Estimates for ideal, clean interfaces

| Crystal | Method | Remark | Work of separation [J/m²] |
|---|---|---|---|
| nickel ditelluride (0001) [P-3m1]/Ru7B3 (0001) [P63mc] | ML-estimated r2SCAN+rVV10 | - | 2.9 |
| BaMoO3 (100) [Pm-3m]/calcium stannate (010) [Pnma] | ML-estimated r2SCAN+rVV10 | this method failed a lab check: work of separation | 2.84 |
| P63/mmc Nb4AlC3(0001) on I4/mcm CsN3(100) | ML-estimated r2SCAN+rVV10 | this method failed a lab check: work of separation | 1.03 |
| zinc (0001) [P63/mmc]/tantalum ditelluride (20-1) [C2/m] | ML-estimated r2SCAN+rVV10 | - | 0.66 |
| tungsten diboride (0001) [P63/mmc]/ruthenium diboride (100) [Pmmn] | ML-estimated r2SCAN+rVV10 | - | 5.23 |
| Ru2Si (100) [Pnma]/calcium (110) [Fm-3m] | ML-estimated r2SCAN+rVV10 | - | 3.02 |
| Pm-3m TiIr3(111) on P4/mmm CoPt(001) | ML-estimated r2SCAN+rVV10 | - | 4.9 |
| cadmium (10-10) [P63/mmc]/SrP (10-10) [P-62m] | ML-estimated r2SCAN+rVV10 | this method failed a lab check: work of separation | 1.09 |
| titanium disilicide (021) [Cmcm]/molybdenum phosphide (10-11) [P-6m2] | ML-estimated r2SCAN+rVV10 | - | 3.08 |
| niobium nitride (100) [Fm-3m]/lithium cobalt oxide (10-14) [R-3m] | ML-estimated r2SCAN+rVV10 | this method failed a lab check: work of separation | 1.94 |
| TiRe (100) [Pm-3m]/copper indium diselenide (110) [I-42d] | ML-estimated r2SCAN+rVV10 | this method failed a lab check: work of separation | 2.55 |
| tin selenide (100) [Pnma]/RbTbSe2 (10-14) [R-3m] | ML-estimated r2SCAN+rVV10 | - | 0.5 |
| YPt2 (100) [Fd-3m]/tungsten trioxide (001) [P4/nmm] | ML-estimated r2SCAN+rVV10 | this method failed a lab check: work of separation | 2.89 |
| bismuth (0001) on Y-terminated yttrium diboride (0001) | ML-estimated r2SCAN+rVV10 | this method has passed no lab check, and failed one on pairs that react | 1.24 |
| tantalum diarsenide (20-1) [C2/m]/dizirconium silicide (101) [I4/mcm] | ML-estimated r2SCAN+rVV10 | - | 2.93 |
| Cmcm YSi(001) on P42/n Zr3Si(100) | ML-estimated r2SCAN+rVV10 | - | 2.54 |
| scandium monosilicide (001) [Cmcm]/ceria (111) [Fm-3m] | ML-estimated r2SCAN+rVV10 | this method failed a lab check: work of separation | 1.89 |
| ruthenium (10-11) [P63/mmc]/B13C2 (0001) [R-3m] | ML-estimated r2SCAN+rVV10 | - | 4.89 |
| ScAuSn (100) [F-43m]/gallium nitride (110) [F-43m] | ML-estimated r2SCAN+rVV10 | - | 1.79 |
| Pd13Te3 (100) [Fd-3m]/praseodymium oxychloride (001) [P4/nmm] | ML-estimated r2SCAN+rVV10 | this method failed a lab check: work of separation | 0.61 |
| P63/mmc Pt2B(10-10) on P63/mmc Be(0001) | ML-estimated r2SCAN+rVV10 | - | 3.45 |
| MgPd (100) [Pm-3m]/rubidium auride (100) [Pm-3m] | ML-estimated r2SCAN+rVV10 | this method failed a lab check: work of separation | 1.47 |
| YMg (100) [Pm-3m]/Ru4Si3 (001) [Pnma] | ML-estimated r2SCAN+rVV10 | - | 3.26 |
| erbium (0001) [P63/mmc]/tungsten disilicide (110) [I4/mmm] | ML-estimated r2SCAN+rVV10 | - | 3.73 |